This document contains no calculations or measurements, only machine-learned estimates of what each named method would give. Some random noise has been added.

For reference, the ML-predicted r2SCAN relaxed separation energy per unit area for an interface holding B at an areal density of 7.8 nm^-2 between Ru(0001) and NbC(001) (rock salt structure) (remark: not checked against measurements) is about 3.3 J/m2.
At the ML-predicted HSE06 level, the neutral-state binding energy for Ti at an interstitial site next to one C atom in an interstitial position in 3C-SiC is 2.0 eV.
Modelling a single N interstitial and P substituting for O in adjacent positions in the β-Ga2O3 lattice with ML-predicted HSE06, one finds that the neutral complex binding energy is 2.87 eV.
The ML-predicted HSE06 number for the neutral-pair binding energy (positive when the pair is more stable than its separate neutral parts) of one N atom in an interstitial position immediately neighbouring Ti on the Si sublattice in β-Si3N4 is 0.9 eV.
